Values estimated by a neural network for possibly hypothetical materials (not first-principles results):

Q: What does ML-r2SCAN with HSE06's shift give for a-Si0.9Sr0.1O0.91N0.66 (remark: a learned potential made the glass; this method failed a lab check)?
A: The predicted Tauc gap is 5.18 eV.

Task: estimate the ML-r2SCAN with HSE06 band edges result for Cl on O's site in Ho3AlO6 in R-3 (remark: further charges may be stable; 4f levels left out).
Answer: transition level above valence band (+1/0) 5.47 eV

Task: estimate the ML-r2SCAN+rVV10 result for Si-terminated V3Si(111) (A15 type) with an Ag(111) overlayer (remark: this method failed a lab check).
Answer: work of separation 2.40 J/m²

Task: estimate the ML-DFT-HSE06 result for Pm_Ni in Mg2NiO3 in Cmc2_1, No. 36 (remark: further charges may be stable; 4f levels left out).
Answer: transition level above valence band (+1/0) 3.32 eV

Q: What does ML-r2SCAN+rVV10 with HSE06 band edges give for a cubic LaAlO3(110)/cubic ScN(100) stack?
A: The valence offset (film less substrate) is -2.97 eV.

Q: What does ML-DFT-HSE06 give for Y15RuO16(O2)8 in Cm, No. 8?
A: The predicted band gap is 2.67 eV.

Q: What does ML-DFT-r2SCAN give for Mg in the Ag matrix (T = 400 K)?
A: The free energy of segregation to grain boundaries is -0.16 eV.

Task: estimate the ML model of a learned potential result for a-SiO2-CaO-La2O3 (molar ratio 47.9:45.7:6.4).
Answer: density 3.47 g/cm³

Task: estimate the ML-r2SCAN+rVV10 result for Li16H8F2N2O2 in I4/mmm.
Answer: mean electron effective mass 0.70 electron masses

Q: What does ML-r2SCAN+U give for LiCoO2 in P2_1, No. 4?
A: The mean electron effective mass is 4.3 electron masses.

Task: estimate the ML-DFT-r2SCAN result for a (010)-oriented Mn2NiIn3 surface in Cmmm, No. 65.
Answer: adsorption energy of CH3 by r2SCAN 0.72 eV

Q: What does ML-DFT-r2SCAN give for YMg2Se2 in I4_1/amd, No. 141?
A: The formation energy is -1.22 eV per atom.

Q: What does ML-DFT-r2SCAN give for La5Zn2Pd in I4/mcm, No. 140?
A: The plasma frequency is 2.20 eV.

Q: What does ML-DD-RSH-CAM give for C on N's site in Al3C2N in P21/m (remark: further charges may be stable)?
A: The transition level above valence band (0/-1) is 0.34 eV.

Q: What does ML-r2SCAN+rVV10 give for CrTe2Se in bilayer form (remark: this method failed a lab check)?
A: The work of separation is 0.392 J/m².

Q: What does ML-r2SCAN and r2SCAN+rVV10 give for Cd2SeS in R3m, No. 160?
A: The static dielectric constant is 9.4.

Q: What does ML-RPBE give for a (211)-oriented Fe3O5 surface in Ima2, No. 46?
A: The adsorption energy of CO by RPBE is -0.51 eV.

Task: estimate the ML-DFT-r2SCAN result for the (100) surface of Ir7Pt in Fm-3m.
Answer: surface energy 2.87 J/m²

Task: estimate the ML-r2SCAN with HSE06 band edges result for PdTe2/4H-SiC(000-1) (remark: this method failed a lab check).
Answer: electron barrier 1.53 eV

Q: What does ML-PBEsol + SOC give for TaRh6Ga5 in Cmmm, No. 65?
A: The resistivity at 300 K is 27.5 μΩ cm.

Task: estimate the ML-r2SCAN with HSE06 band edges result for Se_Mg in MgBe3Se4 in P-43m, No. 215 (remark: further charges may be stable).
Answer: transition level above valence band (+1/0) 1.01 eV

Q: What does ML-DFT-r2SCAN give for the (010) surface of La3Sc2AlO9 in P21/c?
A: The adsorption energy of H by r2SCAN is 0.50 eV.

Q: What does ML-DFT-r2SCAN give for a (01-12)-oriented Gd2W3O12 surface in R-3c, No. 167?
A: The ionization potential is 8.09 eV.

Q: What does ML-r2SCAN+U give for a (210)-oriented FrMnBr3 surface in Pm-3m, No. 221 (from the bulk band edges)?
A: The ionization potential is 6.52 eV.